A fitted model's guesses for materials that may not exist (not first-principles results)

crystal & space group & theory & Young's modulus [GPa] \\
\hline
MgCoAl4 & Cmcm & ML-DFT-r2SCAN & 125 \\
Rh3Pb3Ag4 & P-43m & ML-r²SCAN+rVV10 & 79 \\
calcium pyrovanadate (Ca2V2O7) & C2/m & ML-r²SCAN+rVV10 & 90 \\
CoSn2Se4 & C2/m & ML-DFT-r2SCAN & 56 \\